# Surrogate-model predictions for possibly hypothetical materials

We ran ML-r²SCAN+rVV10 on LaInSe (space group I4/mmm) and found that its volume-normalized absorption cross section of a small nanosphere in water (400–700 nm) is 24 μm²/μm³.

We ran ML-r2SCAN meta-GGA on BaAg5Sb2 (space group Immm) and found that its ε2^inter(1 eV) is 13.

When Co2VZnN (space group P4/mmm) is calculated with ML-r2SCAN meta-GGA, the imaginary part of the dielectric constant at a wavelength of 633 nm is 23.

We ran ML-r2SCAN meta-GGA on CaAg2SnSe4 (space group I222) and found that its centre of the most intense infrared absorption band is 202 cm⁻¹.